Estimates, from a fitted model

compound | ML-estimated elastic modulus [GPa]
Ga$_{2.9}$Ge$_{0.1}$Fe is 172
LiAlIn$_5$ is 39.4
EuCo$_2$Sn$_2$ is 97
Nb$_{0.2}$Ni$_{0.8}$ is 242
Co$_4$C$_3$ is 252
HfTiWC$_3$ is 480
Ag2Se0.97O0.03 is 36.8
W$_2$F is 216